Surrogate-model predictions

Formula; Method; Remark; Result
hexagonal Ti5Si3(10-10) grown on cubic NaBr(110); ML-r²SCAN+rVV10; this method failed a lab check: work of separation; work of separation (WoS) 0.86 J/m^2
cubic TlBr(110) grown on tetragonal InGaP2(112) [zincblende (110)]; ML-r²SCAN+rVV10; -; work of separation (WoS) 0.65 J/m^2
tetragonal CoSn2(101) grown on rhombohedral NdAlO3(11-20); ML-r²SCAN+rVV10; this method failed a lab check: work of separation; work of separation (WoS) 0.73 J/m^2
hexagonal CdSe(10-10) grown on tetragonal Dy2O2Te(101); ML-r²SCAN+rVV10; -; work of separation (WoS) 0.59 J/m^2
pyrochlore La2Sn2O7(100) grown on cubic Cu3TaS4(100); ML-r²SCAN+rVV10; -; work of separation (WoS) 1.34 J/m^2
L10 NbIr(100) grown on orthorhombic CaTi2O4(001); ML-r²SCAN+rVV10; -; work of separation (WoS) 2.52 J/m^2
orthorhombic Pd3Te2(010) grown on tetragonal TiSb2(112); ML-r²SCAN+rVV10; -; work of separation (WoS) 1.68 J/m^2
TiSi2(010) (Fddd) grown on monoclinic In2Ge2O7(010); ML-r²SCAN+rVV10; this method failed a lab check: work of separation; work of separation (WoS) 2.11 J/m^2
La2O3(0001)–Ca(111) interface; ML-r²SCAN+rVV10; this method failed a lab check: a work of adhesion's change between two substrates; interfacial cleavage energy 1.14 J/m^2
B2 ErMg(100) grown on ferroelectric orthorhombic HfO2(100); ML-r²SCAN+rVV10; this method failed a lab check: work of separation; work of separation (WoS) 2.15 J/m^2
cubic YPd3(100) grown on cubic CuBr(110); ML-r²SCAN+rVV10; this method failed a lab check: work of separation; work of separation (WoS) 1.55 J/m^2
hexagonal MoTe2(0001) grown on trigonal CaMg2Sb2(0001); ML-r²SCAN+rVV10; -; work of separation (WoS) 0.37 J/m^2
cubic ScAl3(110) grown on orthorhombic Rh2S3(100); ML-r²SCAN+rVV10; this method failed a lab check: work of separation; work of separation (WoS) 2.45 J/m^2
orthorhombic ScGe2(010) grown on cubic ScAuSn(110); ML-r²SCAN+rVV10; this method failed a lab check: work of separation; work of separation (WoS) 2.17 J/m^2
tetragonal InBi(001) grown on rock-salt ThP(100); ML-r²SCAN+rVV10; -; work of separation (WoS) 0.72 J/m^2
delafossite PtCoO2(01-12) grown on hexagonal Ti3Se4(10-10); ML-r²SCAN+rVV10; -; work of separation (WoS) 1.81 J/m^2